{"formula": "MnMgB4", "sg": "Cmmm", "xc": "ML-DFT-PBEsol", "room-temperature resistivity [μΩ·cm]": 30.6}
{"formula": "HfCr2B2", "sg": "I4/mmm", "xc": "ML-DFT (r2SCAN)", "room-temperature resistivity [μΩ·cm]": 17.3}
{"formula": "Sr4AgAs8Rh7", "sg": "P1", "xc": "ML-DFT-PBEsol", "room-temperature resistivity [μΩ·cm]": 91}
{"formula": "AuRhSi2", "sg": "Cmme", "xc": "ML-DFT-PBEsol", "room-temperature resistivity [μΩ·cm]": 27.6}
{"formula": "Ga6Zr10N", "sg": "P-31m", "xc": "ML-DFT (r2SCAN)", "room-temperature resistivity [μΩ·cm]": 158}
{"formula": "MnMgGe", "sg": "P4/nmm", "xc": "ML-DFT-PBEsol", "room-temperature resistivity [μΩ·cm]": 83}
{"formula": "Al7Cu24Li", "sg": "Imm2", "xc": "ML-DFT (r2SCAN)", "room-temperature resistivity [μΩ·cm]": 7.2}
{"formula": "Pd3YCa2", "sg": "Cmmm", "xc": "ML-DFT (r2SCAN)", "room-temperature resistivity [μΩ·cm]": 10.0}
{"formula": "RhEr4Te3", "sg": "P2/c", "xc": "ML-DFT (r2SCAN)", "room-temperature resistivity [μΩ·cm]": 123}
{"formula": "Pt2RuCo2VLi", "sg": "P1", "xc": "ML-DFT (r2SCAN)", "room-temperature resistivity [μΩ·cm]": 33.7}
{"formula": "Sn2YEr", "sg": "Im-3m", "xc": "ML-DFT (r2SCAN)", "room-temperature resistivity [μΩ·cm]": 34.5}
{"formula": "La7ZrN8", "sg": "Fm-3m", "xc": "ML-PBEsol + spin-orbit coupling", "room-temperature resistivity [μΩ·cm]": 50}
{"formula": "InIrGe", "sg": "P4/nmm", "xc": "ML-DFT (r2SCAN)", "room-temperature resistivity [μΩ·cm]": 25.4}
{"formula": "SnAl3Sc5Te2Se", "sg": "P4mm", "xc": "ML-DFT (r2SCAN)", "room-temperature resistivity [μΩ·cm]": 32.2}
{"formula": "Ca3Y21Cu8Ge24", "sg": "Pmm2", "xc": "ML-DFT (r2SCAN)", "room-temperature resistivity [μΩ·cm]": 78}
{"formula": "TiN", "sg": "Fm-3m", "xc": "ML-DFT-PBEsol", "room-temperature resistivity [μΩ·cm]": 13.4}
{"formula": "Zr4N3S", "sg": "P63/mmc", "xc": "ML-DFT (r2SCAN)", "room-temperature resistivity [μΩ·cm]": 42.0}
{"formula": "Pd2Ga9MgY3", "sg": "I4mm", "xc": "ML-DFT-PBEsol", "room-temperature resistivity [μΩ·cm]": 27.8}
{"formula": "Au2Ni2La", "sg": "C2/m", "xc": "ML-DFT (r2SCAN)", "room-temperature resistivity [μΩ·cm]": 26.7}
{"formula": "PtTa5CN6", "sg": "C2/m", "xc": "ML-DFT (r2SCAN)", "room-temperature resistivity [μΩ·cm]": 75}
{"formula": "ThSc2InRh2", "sg": "Pm-3m", "xc": "ML-DFT (r2SCAN)", "room-temperature resistivity [μΩ·cm]": 31.5}
{"formula": "Fe3MgV", "sg": "Pm-3m", "xc": "ML-DFT (r2SCAN)", "room-temperature resistivity [μΩ·cm]": 31.4}
{"formula": "PtYAs", "sg": "P63/mmc", "xc": "ML-DFT (r2SCAN)", "room-temperature resistivity [μΩ·cm]": 46.2}
{"formula": "Zn3Y2Ge", "sg": "Fmmm", "xc": "ML-DFT (r2SCAN)", "room-temperature resistivity [μΩ·cm]": 42.5}
{"formula": "IrMnCa2", "sg": "Fm-3m", "xc": "ML-DFT (r2SCAN)", "room-temperature resistivity [μΩ·cm]": 32.1}
{"formula": "AuCu3Co4Ti3Hf3", "sg": "P4/mmm", "xc": "ML-DFT (r2SCAN)", "room-temperature resistivity [μΩ·cm]": 36.3}
{"formula": "B2 HgHo", "xc": "ML-DFT (r2SCAN)", "room-temperature resistivity [μΩ·cm]": 32.7}
{"formula": "Ru3Zr6Hf11N9", "sg": "Cmcm", "xc": "ML-DFT (r2SCAN)", "room-temperature resistivity [μΩ·cm]": 53}
{"formula": "GaLaP", "sg": "P63/mmc", "xc": "ML-DFT (r2SCAN)", "room-temperature resistivity [μΩ·cm]": 53}
{"formula": "Al2WTi3", "sg": "Cm", "xc": "ML-PBEsol + spin-orbit coupling", "room-temperature resistivity [μΩ·cm]": 93}
{"formula": "ZnAuY2", "sg": "P21/m", "xc": "ML-DFT (r2SCAN)", "room-temperature resistivity [μΩ·cm]": 65}
{"formula": "IrPtBa2N2", "sg": "Pmmm", "xc": "ML-PBEsol + spin-orbit coupling", "room-temperature resistivity [μΩ·cm]": 6.0}